Estimates for ideal, clean interfaces

Within estimated r2SCAN+rVV10, Pm-3m ZrRu (110) on Im-3m Ta (110) is found to have an interface separation energy of 5.28 J/m².

Within estimated r2SCAN+rVV10, the Ru (0001)–MnP-structured PtSi (210) interface (remark: this method has passed no lab check, and failed one on pairs that react) is found to have a work of interfacial separation per unit area of 3.34 J/m².

Within estimated r2SCAN+rVV10, Pm-3m CuAu3 (100) on P4/nmm LaSF (001) (remark: this method failed a lab check: work of separation) is found to have an interface separation energy of 1.39 J/m².

Im-3m Ir3Ge7 (100) on Immm V3B4 (001) was studied in estimated r2SCAN+rVV10, where its interface separation energy equals 3.7 J/m².

P42/mnm TaO2(110) on R-3m RbErS2(0001) was studied in estimated r2SCAN+rVV10 (remark: this method failed a lab check: work of separation), where its interface separation energy equals 0.3 J/m².

P4/mmm MnIr (110) on Pm-3m PbTiO3 (110) was studied in estimated r2SCAN+rVV10 (remark: this method failed a lab check: work of separation), where its interface separation energy equals 1.96 J/m².

Within estimated r2SCAN+rVV10, Fm-3m HgPo (100) on P4/nmm CaHCl (001) (remark: this method failed a lab check: work of separation) is found to have an interface separation energy of 0.3 J/m².

Within estimated r2SCAN+rVV10, P2_1/c Co2Al9 (001) on Pa-3 RuTe2 (100) (remark: this method failed a lab check: work of separation) is found to have an interface separation energy of 1.94 J/m².

Within estimated r2SCAN+rVV10, Pa-3 RuTe2 (100) on Pm-3m Na3OCl (110) is found to have an interface separation energy of 0.56 J/m².

P6_3/m Ti3Se4 (10-10) on Pnma Ni3B (001) was studied in estimated r2SCAN+rVV10, where its interface separation energy equals 2.31 J/m².

Within estimated r2SCAN+rVV10, P-3m1 TiTe2(0001) on Pm-3m BaMoO3(111) is found to have an interface separation energy of 1.6 J/m².

F-43m InP (100) on Fm-3m SnF3 (100) was studied in estimated r2SCAN+rVV10, where its interface separation energy equals 0.74 J/m².

Within estimated r2SCAN+rVV10, Pm-3m CuAu3 (111) on Im-3m Fe (110) is found to have an interface separation energy of 3.57 J/m².

Within estimated r2SCAN+rVV10, I4/mcm Ta2Si (101) on P4_2/mnm MoO2 (100) is found to have an interface separation energy of 2.49 J/m².

Pm-3m FeCo (110) on P-3m1 MgI2 (0001) was studied in estimated r2SCAN+rVV10 (remark: this method failed a lab check: work of separation), where its interface separation energy equals 0.4 J/m².

Within estimated r2SCAN+rVV10, P4_12_12 SiO2 (101) on P6_3mc CdSe (0001)A is found to have an interface separation energy of 1.39 J/m².